Surrogate-model predictions

estimated HSE06 run on InGaZnO4 in P2/m, nearest-neighbor pair of zirconium in place of one gallium atom and a Re_Ga substitution, an ordered alloy (remark: shallow levels aren't counted) finished: energy of the +2/+1 transition above the valence band top = 2.52 eV
surrogate HSE06 run on wurtzite AlN, Cl on N's site next to Ti on Al's site finished: binding energy when E_F lies at the valence band's top = -1.12 eV
ML-HSE06 run on wurtzite ZnO in P63mc, Cr_i-F_i pair (remark: shallow levels aren't counted) finished: transition level above valence band (+2/+1) = 0.75 eV
estimated HSE06 run on wurtzite GaN in P63mc, Na on the Ga site paired with W substituting for Ga finished: binding energy (positive if they attract) (between neutral defects) = 5.2 eV
estimated HSE06 run on 4H-SiC, one Li atom in an interstitial position as a nearest neighbour of the Cd-on-Si substitution (remark: shallow levels aren't counted) finished: transition level below conduction band (0/-1) = 2.39 eV
ML-predicted HSE06 run on SiGe, ordered as zinc blende (the real alloy is random), first-neighbour pair formed by the As-on-Si substitution and one I atom in place of a host Si atom finished: pair binding energy (As_Si(+1) + I_Si(0) → As_Si–I_Si(+1)) = 0.14 eV
ML-estimated HSE06 run on HfZrO4 in Pc, Fe_Hf-V_Zr pair, an ordered alloy (remark: shallow levels aren't counted) finished: +1/0 thermodynamic level (from VBM) = 0.77 eV
ML-HSE06 run on ZnSe in F-43m, Sn migration by the vacancy mechanism, zinc-blende, on Zn's site, paired with a vacancy of Zn, charge -2 finished: hopping barrier for long-range diffusion = 1.61 eV